Machine-learning estimates, not calculations

When CoAl(110) in contact with YAlO3(010) (orthorhombic perovskite structure) is calculated with ML-estimated r²SCAN+rVV10 (remark: this method failed a lab check: a work of adhesion's change between two substrates), the interfacial work of separation is 1.96 J/m^2.
We ran ML-estimated r²SCAN+rVV10 on Ba2MgWO6(111) (Fm-3m) on Ho2O2Se(0001) (P-3m1) and found that its interfacial work of separation is 1 J/m^2.
We ran ML-estimated r²SCAN+rVV10 on MgAu(110) (Pm-3m) on Sc5Ge3(10-10) (P63/mcm) and found that its interfacial work of separation is 2.46 J/m^2.
We ran ML-estimated r²SCAN+rVV10 on MgAu(110) (Pm-3m) on Mg3Sb2(10-11) (P-3m1) (remark: this method failed a lab check: work of separation) and found that its interfacial work of separation is 0.93 J/m^2.
We ran ML-estimated r²SCAN+rVV10 on I4/mcm Mo5Ge3(110) on I4/mmm Mn2Au(001) and found that its interfacial work of separation is 3.53 J/m^2.
We ran ML-estimated r²SCAN+rVV10 on Pm-3m LaMg(111) on Fm-3m ZrO2(110) (remark: this method failed a lab check: work of separation) and found that its interfacial work of separation is 1.81 J/m^2.
When PtTe(0001) (R-3m) on V6C5(0001) (P3112) is calculated with ML-estimated r²SCAN+rVV10, the interfacial work of separation is 1.23 J/m^2.
When Pm-3m YbHg(110) on R-3m TlBiS2(01-12) is calculated with ML-estimated r²SCAN+rVV10 (remark: this method failed a lab check: work of separation), the interfacial work of separation is 1.35 J/m^2.